Formula & Symmetry & Case & Method & Remark & Result \\
\hline
glassy Sn24Ge7Te29Se40 (at.%) & - & - & ML-r²SCAN with HSE06's shift & a learned potential made the glass; this method failed a lab check & estimated Tauc gap 0.65 eV \\
Ba3NiSr & No. 31 & - & ML-r²SCAN+rVV10 & - & Drude plasma energy ħΩ_p 1.40 eV \\
As3CuSi3Sn & No. 31 & neutral Cu vacancy (VCu), under copper-rich conditions & ML-r²SCAN & - & E_f 0.78 eV \\
Mo(111)/1L-MoSe2 junction & - & - & ML-r²SCAN+rVV10 & - & unrelaxed work of separation W_sep 1.67 J m⁻² \\
AlAs5BeFr2Zn4 & No. 72 & - & ML-r²SCAN+rVV10 & - & electron band mass 0.28 m_e \\
Lu3Al deposited on HfSiO4 & - & - & ML-r²SCAN & a learned potential made the glass; this method failed a lab check & gate electrode EWF 3.71 eV \\
Ge(111) with a TaAl3 overlayer & - & - & ML-r²SCAN with HSE06 band edges & this method failed a lab check & electron Schottky barrier 0.60 eV \\
As3Pd5 & No. 44 & - & ML-r²SCAN & - & direction-averaged coefficient of linear thermal expansion (CLTE) at room temperature 13.2 ×10⁻⁶ K⁻¹ \\
Zn3BeSe4 & I-42m & (101) surface & ML-r²SCAN & - & surface energy per unit area 0.54 J m⁻² \\
AlIr2La2Sn3 & No. 8 & - & ML-r²SCAN & - & Drude plasma energy ħΩ_p 3.35 eV \\
junction between In0.25Ga0.75As0.3125Sb0.6875 and GaAs0.1875Sb0.8125 grown on GaAs(001) & - & - & ML-HSE06+SOC & this method failed a lab check & valence-band offset (In0.25Ga0.75As0.3125Sb0.6875 minus GaAs0.1875Sb0.8125) -0.01 eV \\
CCaN2O3RaSi & No. 9 & - & ML-r²SCAN & - & elastic shear modulus 27.1 GPa \\